Rough figures, taken from calculations and perturbed at random

Formula, System, Theory, Trap depth Ec − Et (-1/-3) [eV]
baddeleyite (zirconium oxide), substitutional aluminum on the zirconium site adjacent to substitutional germanium on the zirconium site, approximate hybrid DFT (HSE06), 0.96